A fitted model's guesses (not calculations)

ZnW2O7 (P1); ML-r2SCAN; bulk modulus 87 GPa
Ga₄Ru₄Ni₃ (I-43m, No. 217); ML-r2SCAN; bulk modulus 210 GPa
AgRb₄F₅ (I4, No. 79); ML-r²SCAN+U; bulk modulus 29.7 GPa
Nb3In6Ni3Ir4 (P6/mmm); ML-r2SCAN; bulk modulus 161 GPa
Pd₄Ni₂Co₇Be₁₄ (P6₃mc, No. 186); ML-r2SCAN; bulk modulus 180 GPa
SnNb3S6 (Pmmn); ML-r2SCAN; bulk modulus 61 GPa
CaGa4O7 (C2/c); ML-r2SCAN; bulk modulus 111 GPa
CaSc2TcO6 (R3); ML-r2SCAN; bulk modulus 168 GPa
TiAl₂Gd₂SnO₉ (P3c1, No. 158); ML-r2SCAN; bulk modulus 178 GPa
K₄H₂S (I4₁/amd, No. 141); ML-r²SCAN+rVV10; bulk modulus 16.5 GPa
FeZnAmSiO₆ (Cm, No. 8); ML-r²SCAN+U; bulk modulus 142 GPa
GaZn₃Y₄ (R-3m, No. 166); ML-r2SCAN; bulk modulus 67 GPa